orthorhombic Au$_2$GeO$_3$ (010) surface (P2$_1$2$_1$2$_1$)
functional: ML-r²SCAN
surface energy per unit area: 0.53 J/m2

monoclinic Bi$_2$SSe$_2$ (110) surface (P2$_1$)
functional: ML-r2SCAN+rVV10
surface energy per unit area: 0.38 J/m2